Surrogate-model predictions

1. SiC [P63mc], Cu migration by the interstitial mechanism, 4H, charge +2: ML-predicted r²SCAN migration barrier 1.72 eV